Please note that all values here are machine-learned estimates of the indicated method's results, not actual calculations or measurements. Some random noise has been added.

The estimated r2SCAN+rVV10 relaxed interfacial work of separation for the Ir(001)/RuO2(110) (rutile structure) junction incorporating Ti at a dose of 1.0e15 cm^-2 (remark: this method has passed no lab check, and failed one on pairs that react) is 4.5 J/m2.
The estimated r2SCAN+rVV10 work of separation (relaxed, with the impurity staying on whichever surface gives the lower energy) for W(110) on Ti2N(111) (anti-rutile structure) with a sheet density of 5.2e14 O atoms per cm² where the two meet (remark: this method has passed no lab check, and failed one on pairs that react) is 1.91 J/m².
We report the estimated r2SCAN interface segregation energy for substitutional B on the Si site at the Y (hcp)/Si(111) interface (remark: an idealized interface) as -1.4 eV.
According to estimated HSE06, the neutral-state binding energy for a complex of the In_Hf substitutional defect and Fe occupying one Hf site at nearest-neighbour separation in monoclinic HfO2 equals about 0.3 eV.
Checked the estimated HSE06 binding energy of the added interstitial for a dopant-vacancy complex of composition P3V in Si after capturing an interstitial Na atom (remark: all defects neutral) and got about 2.76 eV.
According to estimated HSE06, the pair binding strength (energy by which the neutral pair lies below its separate neutral constituents) for zinc-blende InP with a single Sb atom replacing P sitting right next to substitutional S on the P site equals 0.6 eV.
In estimated HSE06, the defect-pair binding energy associated with As on the O sublattice adjacent to substitutional N on the O site in Cu2O (remark: all defects neutral) is 0.47 eV.
For a layer of TiAl(101) on a substrate of Hf-ended SrHfO3(010) (orthorhombic perovskite structure) with 10.0 atoms of Al per square nanometre sandwiched between them (remark: not checked against measurements), the separation energy per unit area (after relaxation, impurity kept on the side that minimizes the energy) expected from estimated r2SCAN is 0.8 J/m².
Estimated HSE06 puts the neutral-state binding energy for a complex of an interstitial Co atom and one Mn atom in place of a host Ge atom at nearest-neighbour separation in germanium at about 2.1 eV.
Estimated r2SCAN work of separation (relaxed separated slabs minus the joined interface, per unit area, with the impurity on its preferred side) for the Ru(0001)/SrO(110) (rock salt structure) junction incorporating 13.4 atoms of Si per square nanometre (remark: not checked against measurements): 1.8 J/m².
